Properties predicted by machine learning (not simulated directly):

Br$_4$Cs$_2$Eu in I4/mmm was studied in ML-r2SCAN+rVV10, where its effective mass of electrons equals 0.43 m₀.

Within ML-r2SCAN+rVV10, Pr2TiO5 in Pnma is found to have an effective mass of electrons of 2.60 m₀.

C$_{24}$H$_{26}$CuO$_4$ in P-1 was studied in ML-r2SCAN+rVV10, where its effective mass of electrons equals 21.4 m₀.

Within ML-r²SCAN, LiCaScO3 in Pnma is found to have an effective mass of electrons of 1.22 m₀.

GaLiO$_8$Se$_2$ in C2/m was studied in ML-r²SCAN, where its effective mass of electrons equals 0.51 m₀.

Within ML-r2SCAN+rVV10, Br$_2$H$_3$K$_5$ in C2/m is found to have an effective mass of electrons of 0.76 m₀.

Within ML-r²SCAN, ordered BeSi$_{1.2}$Ge$_{0.8}$O$_5$ in Ccc2 is found to have an effective mass of electrons of 0.55 m₀.

Within ML-r2SCAN+rVV10, F$_2$H$_8$O$_6$Si$_8$ in P1 is found to have an effective mass of electrons of 1.45 m₀.

HfO$_6$Zr$_2$ in R-3m was studied in ML-r²SCAN, where its effective mass of electrons equals 1.02 m₀.

Within ML-r²SCAN, ordered Cd$_{0.2}$Mg$_{0.8}$Se in I-4m2 is found to have an effective mass of electrons of 0.211 m₀.

CuF$_8$H$_2$Rb in C2/m was studied in ML-r²SCAN, where its effective mass of electrons equals 7.5 m₀.

Within ML-r2SCAN+rVV10, ordered BiSeI$_{0.5}$Cl$_{0.5}$ in Pmm2 is found to have an effective mass of electrons of 0.255 m₀.